Learned estimates of DFT results for materials that may not exist

CaErAl3GeO3N4 (space group P63mc) | ML-r2SCANh (remark: without LO-TO splitting) | top optical phonon 882 cm⁻¹
Ba2CaCu2O4Cl2 (space group I4/mmm) | ML-DFT-r2SCAN | mean electron mass 0.87 electron masses
RbTiF4 (space group P4/nmm, no. 129), neutral rubidium-site vacancy (VRb), Rb-rich | ML-DFT-r2SCAN | defect formation energy 3.02 eV
crystalline Mo3TiN4 on amorphous SiO2 | ML-DFT-r2SCAN (remark: a learned potential made the glass; this method failed a lab check) | effective work function 3.70 eV